Values estimated by a neural network for materials that may not exist:

With ML-r2SCAN+rVV10, we obtain for V_Se^{0} in Cd3Al2Se6 (C2) (Se-rich conditions) a defect formation energy of 2.73 eV.
Calculations on the (0001) face of Cs2SeO3 (cesium selenite) (P-3m1) (from the bulk band edges) with ML-r²SCAN yield an ionization potential of 4.19 eV.
Calculations on Ta4Ti9MoC8 (P31m) with ML-r²SCAN yield a resistivity at 300 K of 35.1 μΩ cm.
With ML-r²SCAN, we obtain for ZnMgAg4 (C2/m) a predicted band gap of 0.00 eV.
Calculations on interstitial Cu in La4CuAl3O12 (R-3c) with ML-HSE (remark: further charges may be stable) yield a transition level above valence band (0/-1) of 2.90 eV.
With ML-r2SCAN+rVV10 with HSE06 band edges, we obtain for the interface between Ta(110) and LaGaO3(120) an electron barrier of 1.73 eV.
With ML-r2SCAN+rVV10, we obtain for the (100) La2Gd2Si2TeS surface (I4/mmm) a work function of 3.52 eV.
Calculations on YFeOTe2 (C2/m) with ML-r²SCAN yield an energy of formation of -1.48 eV per atom.
With ML-DD-RSH-CAM, we obtain for Se_Al in Al2SnSe (I-42d) (remark: further charges may be stable) a transition level above valence band (+1/0) of 0.25 eV.
Calculations on NaNbAlV3WO15 (R3c) with ML-r²SCAN yield a mean electron mass of 3.0 electron masses.
With ML-r2SCAN with HSE06 band edges, we obtain for AuGa in contact with diamond(001) (remark: this method failed a lab check) an electron barrier of 4.65 eV.
Calculations on the Fm-3m ZrN(100)/Cmce LaOS(111) interface with ML-r2SCAN+rVV10 with HSE06 band edges (remark: this method failed a lab check) yield an electron barrier of 0.90 eV.
Calculations on Pmmn Cu3Sn(100)/F-43m BeTe(111)A, coincidence cell 3 with ML-r2SCAN+rVV10 (remark: this method failed a lab check) yield a work of separation of 0.88 J/m².
Calculations on Be2CdS3 (Fdd2) with ML-r2SCAN+rVV10 (remark: without LO-TO splitting) yield a top optical phonon of 600 cm⁻¹.
With ML-r²SCAN, we obtain for Rh alloyed with As (T = 700 K) a free energy of segregation to grain boundaries of -0.86 eV.
Calculations on O migration by the vacancy mechanism in K8Sr3Th2Al2O14 (P-421c) (charge: -2, path: the easiest) with ML-r2SCAN on a learned potential's paths yield a migration barrier of 0.84 eV.